Estimates, from a fitted model

For each compound: ML-estimated Debye temperature [K]; ML-estimated Youngs modulus [GPa]
Pt2AuC = 180 119
LaRuPTe = 270 110
HoCrGe3 = 280 145
Rh0.1Co0.9Si2 (I4/mcm) = 540 200
Al0.94In0.06Sb = 290 73
MgSnAs2 = 270 60
TiCr5P3 = 570 272
Yb4MgOs = 160 55